{"compound": "GdLuO₃ (101̄0)", "space_group": "#185", "system": "from the bulk band edges", "method": "ML-HSE", "ionization potential (IP) [eV]": 5.59}
{"compound": "Mg2AlO2(BO3)", "space_group": "P2/m", "system": "(120) surface, from the bulk band edges", "method": "ML-r²SCAN", "ionization potential (IP) [eV]": 6.32}
{"compound": "MnMgF₄ (001)", "space_group": "#2", "system": "from the bulk band edges", "method": "ML-r²SCAN+U", "ionization potential (IP) [eV]": 6.83}
{"compound": "lutetium oxysulfate (110)", "space_group": "#15", "system": "from the bulk band edges", "method": "ML-HSE", "ionization potential (IP) [eV]": 7.89}
{"compound": "FeVCrO₇ (011̄)", "space_group": "#2", "system": "from the bulk band edges", "method": "ML-HSE", "ionization potential (IP) [eV]": 8.95}
{"compound": "SrAg2HfS4", "space_group": "I222", "system": "(001) surface, from the bulk band edges", "method": "ML-r²SCAN", "ionization potential (IP) [eV]": 5.02}
{"compound": "NdMnAsO (001)", "space_group": "#129", "system": "from the bulk band edges", "method": "ML-r²SCAN", "remark": "4f levels left out", "ionization potential (IP) [eV]": 4.86}
{"compound": "InMoO₄ (111̄)", "space_group": "#14", "system": "from the bulk band edges", "method": "ML-r²SCAN+U", "ionization potential (IP) [eV]": 6.35}
{"compound": "Ba₂ZnH₆ (0001)", "space_group": "#164", "system": "from the bulk band edges", "method": "ML-HSE", "ionization potential (IP) [eV]": 3.76}
{"compound": "Rb2PaTaO6", "space_group": "Fm-3m", "system": "(100) surface, from the bulk band edges", "method": "ML-r²SCAN+U", "ionization potential (IP) [eV]": 4.51}
{"compound": "Li2CO3", "space_group": "C2/c", "system": "(13-3) surface, from the bulk band edges", "method": "ML-HSE", "ionization potential (IP) [eV]": 7.26}
{"compound": "Sr₄Zr₃O₁₀ (101)", "space_group": "#64", "system": "from the bulk band edges", "method": "ML-HSE", "ionization potential (IP) [eV]": 5.83}